# Learned estimates of DFT results for materials that may not exist (not simulated directly)

Compound & Symmetry & Method & Remark & Result \\
\hline
VTeCl₃OF₄ & Cm & ML-DFT-HSE06 & - & estimated band gap 3.9 eV \\
Pt(111)/YOF(0001) junction & - & ML-r²SCAN+rVV10 & this method failed a lab check & work of separation 0.5 J/m² \\
Mn₄Ni₃LaO₁₂ & Im3̄ & ML-r²SCAN+U+rVV10 & - & shear modulus 109 GPa \\
Hf₁₅ZnPb₁₆O₄₈ & R3 & ML-DFT-HSE06 & - & estimated band gap 3.3 eV \\